1. Rb<sub>2</sub>Pu<sub>3</sub>TeS<sub>6</sub>Br<sub>12</sub> in Fm-3m, #225: ML-HSE06 with spin-orbit coupling where it matters, averaged at 300 K avg. m<sub>h</sub>* at the HSE06 level 7.7 mₑ
2. Ba<sub>2</sub>MoH<sub>2</sub>O<sub>6</sub> in Cc, #9: ML-DFT-r2SCAN hole eff. mass 8.4 mₑ
3. Hf15VO32 in P1: ML-DFT-r2SCAN hole eff. mass 19.9 mₑ
4. CdBeS<sub>2</sub> in I-42d, #122: ML-DFT-r2SCAN hole eff. mass 0.91 mₑ
5. W2HfO5 in I41/amd: ML-r2SCAN+U hole eff. mass 2.89 mₑ
6. Cu<sub>2</sub>V<sub>2</sub>O<sub>7</sub> in F-43m, #216: ML-DFT-r2SCAN hole eff. mass 7.5 mₑ
7. C18H28CoN6O12 in P-1: ML-r2SCAN+rVV10 hole eff. mass 23.2 mₑ
8. Eu<sub>2</sub>ThCl<sub>8</sub> in P4<sub>2</sub>/n, #86: ML-DFT-r2SCAN hole eff. mass 48 mₑ